Surrogate-model predictions

GaN, tellurium dopant on a nitrogen site adjacent to a fluorine interstitial by ML-predicted HSE06 => binding energy for neutral pair from neutral constituents (positive means attraction) 3.4 eV
low quartz (SiO₂), oxygen monovacancy adjacent to a lithium interstitial by estimated HSE06 (remark: shallow levels aren't counted) => ε(1+/0) − E_v 5.91 eV
HfO2 (Pca21), Ca on Hf's site next to Ti on Hf's site by estimated HSE06 => binding energy for Ca_Hf⁰ + Ti_Hf¹⁺ ⇌ (Ca_Hf–Ti_Hf)¹⁺ (positive means attraction) 0.57 eV
monoclinic ZrO₂ (P2₁/c, No. 14), interstitial chromium (Crᵢ) diffusion, 1+ charge state by surrogate HSE06 => migration barrier 2.73 eV
GaP, carbon dopant on a gallium site adjacent to an antimony dopant on a gallium site by ML-predicted HSE06 (remark: shallow levels aren't counted) => ε(1+/1-) − E_v 1.65 eV
cubic Y2O3 (Ia-3), As on O's site next to Mo on Y's site by surrogate HSE06 (remark: shallow levels aren't counted) => ε(1-/2-) − E_v 5.22 eV
beta-Ga2O3 (C2/m), C on O's site next to Fe on Ga's site by surrogate HSE06 (remark: shallow levels aren't counted) => ε(1-/2-) − E_v 4.17 eV
hexagonal La2O3 (P-3m1), Ge on La's site next to Mg on La's site by estimated HSE06 (remark: shallow levels aren't counted) => ε(2+/0) − E_v 0.8 eV
CaF2 (Fm-3m), Na on Ca's site next to Sr on Ca's site by estimated HSE06 => binding energy for neutral pair from neutral constituents (positive means attraction) 0.33 eV
rutile SnO₂, arsenic dopant on a tin site adjacent to a nitrogen dopant on an oxygen site by ML-estimated HSE06 (remark: shallow levels aren't counted) => ε(4+/3+) − E_v 0.65 eV
4H-SiC (P6₃mc, No. 186), diffusion of silicon-site indium via silicon vacancies, 2- charge state by ML-r2SCAN => migration barrier 3.65 eV
Si, lattice vacancy adjacent to a nitrogen interstitial by ML-HSE06 => binding energy for V_Si⁰ + Nᵢ¹⁺ ⇌ (V_Si–Nᵢ)¹⁺ (positive means attraction) 2.62 eV